Estimates from a network trained on simulations for materials that may not exist.

ML-r2SCAN meta-GGA predicts that a Ni2Si/AlGaN2(000-1) stack has an interface energy of 2.2 J/m².